Approximate values from a learned model for known or invented materials (not simulated directly)

ML-DFT (r2SCAN) predicts that Fe3ScSi7 (space group R-3c, rhombohedral) has an estimated energy gap of 0.0 eV.

ML-DFT (r2SCAN) gives Hg2SeY2 (space group P21/m, monoclinic) a ΔE_f of -1.1 eV/atom.

ML-DFT (r2SCAN) predicts that the (20-21) surface of Nb4ZrN3 (space group P-6m2) has a γ_surf of 2.4 J/m².

ML-HSE06 with spin–orbit coupling predicts that the In0.0625Al0.8125Ga0.125As–InAs0.25P0.75 heterointerface grown on InP(001) (remark: this method failed a lab check) has a CBO (second layer − the first layer) of -0.5 eV.

ML-r²SCAN+rVV10 gives calcium tellurate (space group Pmn21, orthorhombic) a shear elastic modulus of 53 GPa.

ML-DFT (r2SCAN) predicts that Cu10Ga9Mo3Zn3 (space group R3, rhombohedral) has a ΔE_f of -0.1 eV/atom.

ML-r²SCAN+rVV10 gives amorphous Ge2Te77Se21 (remark: a learned potential made the glass) an elastic modulus of 18 GPa.

ML-r²SCAN+rVV10 with HSE06 band edges gives ThIr5 (0001)/AlN (10-10) (remark: this method failed a lab check) an n-type SBH of 3.2 eV.